Compound	Space group	Case	Method	Surface energy σ [J/m^2]
Mg3BeS4	P-43m	(100) surface	ML-DFT-r2SCAN	0.85
h-TbInO3	-	(21-30) slab	ML-DFT-r2SCAN	1.13
monoclinic BaSeO4	P21/c	(100) slab	ML-DFT-r2SCAN	0.39
monoclinic Cr6GeSe3	P21/m	(30-1) slab	ML-DFT-r2SCAN	0.55
La4Mg3Te	P-3	(11-20) surface	ML-r²SCAN+rVV10	0.87
Ba2Sr2As3	I213	(310) surface	ML-DFT-r2SCAN	0.57
rhombohedral lanthanum vanadium antimonide La2V5Sb3	R3m	(11-20) slab	ML-DFT-r2SCAN	1.07
orthorhombic Rh-Cu-Al compound RhCuAl2	Cmme	(111) slab	ML-r²SCAN+rVV10	2.21